Output of a DFT surrogate

formula; symmetry; theory; result
Li3PaPu2S6; C2/m; ML-DFT (r2SCAN); bulk modulus K 52 GPa
Sr6Sn2O; P21/c; ML-DFT (r2SCAN); hole effective mass m_p* 2.01 mₑ